{"compound": "W(110) on In2O3(01−12) (corundum type)", "method": "ML-r2SCAN+rVV10 with HSE06 band edges", "n-type barrier height [eV]": -0.62}
{"compound": "film of Y3Si5 on AlGaN2(000-1)", "method": "ML-r2SCAN", "γ_int [J m⁻²]": 0.26}
{"compound": "HfZrVTe2", "space_group": "I4mm", "system": "(100) surface", "method": "ML-RPBE", "RPBE-calculated sulfur adsorption energy ΔE_S* [eV]": -2.17}
{"compound": "Ge(100) (Fd-3m)/CrSi2(10-10) (P6_222) heterointerface", "method": "ML-r2SCAN+rVV10 with HSE06 band edges", "Ev(Ge) - Ev(CrSi2) [eV]": 0.40}
{"compound": "molybdenum (Mo)", "system": "dilute Sn dopant", "method": "ML-r2SCAN", "enthalpy of solution from the pure element [eV]": 0.58}
{"compound": "Sc5In3O12", "space_group": "Ia-3d, No. 230", "method": "ML-r2SCAN, averaged at 300 K, over all directions", "mean hole effective mass mh* [m₀]": 6.0}
{"compound": "Sc3CsO5", "space_group": "P2_12_12, No. 18", "method": "ML-r2SCAN+rVV10", "effective mass of electrons [m₀]": 1.62}
{"compound": "GaIrO4", "space_group": "P21/c", "method": "ML-r2SCAN", "bulk modulus K [GPa]": 237}
{"compound": "strontium hafnium selenide (SrHfSe3)", "space_group": "C2/m, No. 12", "method": "ML-r2SCAN+rVV10", "heat of formation [eV atom⁻¹]": -1.84}
{"compound": "Tl2GeCl4 (010) surface", "space_group": "P2_12_12, No. 18", "method": "ML-r2SCAN+rVV10", "E_vac − E_VBM [eV]": 5.97}
{"compound": "R-3m GaGeTe(0001) on Ima2 Ca2Ga2O5(010)", "method": "ML-r2SCAN+rVV10 with HSE06 band edges", "Ev(GaGeTe) - Ev(Ca2Ga2O5) [eV]": 2.34}
{"compound": "AlMgAsSe", "space_group": "R3m, No. 160", "method": "ML-r2SCAN", "εs": 8.6}
{"compound": "PbHfS3", "space_group": "Pnma, No. 62", "system": "Pb_S defect", "method": "ML-HSE06", "remark": "further charges may be stable", "(+/0) thermodynamic transition level above the valence band edge [eV]": 1.51}
{"compound": "MgCoY2", "space_group": "P2_1/m, No. 11", "method": "ML-r2SCAN", "heat of formation [eV atom⁻¹]": -0.04}
{"compound": "Pd7Sc8Ba2Sb8S2", "space_group": "P-4m2, No. 115", "method": "ML-r2SCAN", "heat of formation [eV atom⁻¹]": -1.26}
{"compound": "TiRu(100) (Pm-3m) contact to SrWO4(101) (I4_1/a)", "method": "ML-r2SCAN+rVV10 with HSE06 band edges", "remark": "this method failed a lab check", "n-type barrier height [eV]": 0.79}